| Compound | Method | Remark | Result |
|---|---|---|---|
| junction between In0.6875Ga0.3125As0.625Sb0.375 and Ga0.25In0.75As, strained to InP (001) | ML-HSE06 + SOC | this method failed a lab check | VBO (In0.6875Ga0.3125As0.625Sb0.375 − In0.75Ga0.25As) 0.47 eV |
| In0.625Ga0.375As0.5625P0.4375/In0.5625Al0.4375As on In0.875Al0.125As(001) | ML-HSE06 + SOC | this method failed a lab check | VBO (In0.625Ga0.375As0.5625P0.4375 − In0.5625Al0.4375As) 0.14 eV |
| Cd0.25Mg0.75S0.875Se0.125/GaAs on GaAs(001) | ML-HSE06 + SOC | this method failed a lab check | VBO (Cd0.25Mg0.75S0.875Se0.125 − GaAs) -2.01 eV |
| junction between Ge and AlP, strained to Si (001) | ML-HSE06 + SOC | this method failed a lab check | VBO (Ge − AlP) 1.85 eV |
| junction between Ge0.28125Si0.71875 and Si, strained to InP (001) | ML-HSE06 + SOC | this method failed a lab check | VBO (Si0.71875Ge0.28125 − Si) 0.14 eV |
| junction between Ge0.75Si0.25 and Ge0.1875Si0.8125, strained to In0.0125Al0.9875As (110) | ML-HSE06 + SOC | this method failed a lab check | VBO (Si0.25Ge0.75 − Si0.8125Ge0.1875) 0.33 eV |
| junction between Ga0.5625In0.4375As and AlP0.75As0.25, strained to GaP (001) | ML-HSE06 + SOC | this method failed a lab check | VBO (In0.4375Ga0.5625As − AlAs0.25P0.75) 1.25 eV |
| In0.125Ga0.875As/In0.3125Al0.6875As0.0625P0.9375 on GaAs(001) | ML-HSE06 + SOC | this method failed a lab check | VBO (In0.125Ga0.875As − In0.3125Al0.6875As0.0625P0.9375) 0.83 eV |
| GaAs0.1875Sb0.8125/Zn0.25Cd0.3125Mg0.4375S0.75Se0.25 on InP(001) | ML-HSE06 + SOC | this method failed a lab check | VBO (GaAs0.1875Sb0.8125 − Zn0.25Cd0.3125Mg0.4375S0.75Se0.25) 2.19 eV |
| junction between In0.8125Ga0.1875As0.5P0.5 and Al0.5625In0.4375As, strained to InP (001) | ML-HSE06 + SOC | this method failed a lab check | VBO (In0.8125Ga0.1875As0.5P0.5 − In0.4375Al0.5625As) 0.10 eV |
| Al0.125Ga0.875P0.5Sb0.5/Si0.375Ge0.625 on Si0.1875Ge0.8125(001) | ML-HSE06 + SOC | this method failed a lab check | VBO (Al0.125Ga0.875P0.5Sb0.5 − Si0.375Ge0.625) 0.08 eV |
| junction between GaSb0.3125As0.6875 and AlP0.1875As0.8125, strained to Ge (110) | ML-HSE06 + SOC | this method failed a lab check | VBO (GaAs0.6875Sb0.3125 − AlAs0.8125P0.1875) 1.18 eV |